| Compound | Symmetry | Theory | Drude plasma energy ħΩ_p [eV] |
|---|---|---|---|
| TaNb₇Ni₈Pt₂₄ | P4 | ML-r²SCAN | 2.5 |
| Y₂Ir₂Ga | Immm | ML-r²SCAN | 3.9 |
| Sr₁₄NiAs | P6̄m2 | ML-r²SCAN | 1.5 |
| MgSc₃Ti₉Co₈Pt₃ | Pmc2₁ | ML-r²SCAN | 2.0 |